- Cs5CaTaP4 (Pc, No. 7): ML-HSE06 predicted band gap with spin-orbit coupling 1.90 eV
- Mn3Sn3Os2O16 (Cm, No. 8): ML-HSE06 predicted band gap with spin-orbit coupling 1.04 eV
- K2Zn4Au15 (P4mm, No. 99): ML-r²SCAN predicted band gap with spin-orbit coupling 0.00 eV
- CoNi8Si2 (Immm): ML-r²SCAN predicted band gap with spin-orbit coupling 0.00 eV